{"formula": "trigonal Ta2C(10-10) contact on M'-type GdTaO4(11-1)", "xc": "ML-r2SCAN+rVV10 with HSE06 band edges", "remark": "this method failed a lab check; 4f levels left out", "E_c − E_F at the interface [eV]": 1.14}